Rough figures, taken from calculations and perturbed at random

Crystal & Space group & Case & Method & Remark & Result \\
\hline
β-Ga2O3 & C2/m & one C atom in place of a host O atom and substitutional Mg on the Ga site side by side & approximate HSE06 & - & binding energy when E_F lies at the conduction band's bottom -1.73 eV \\
zinc-blende GaAs & - & Te substituting for As next to a vacancy on the Ga site & approximate HSE06 & v_Ga can rearrange into a lower defect & binding energy of the pair in charge state 0 0.85 eV \\
α-Al2O3 & R-3c & F on O's site next to Ti on Al's site & approximate HSE06 & - & neutral complex dissociation energy 2.78 eV \\
low quartz (SiO2) & - & Mg on Si's site next to S on O's site & approximate HSE06 & the host may rearrange around Mg_Si(0) & binding energy in the neutral charge state 4.32 eV \\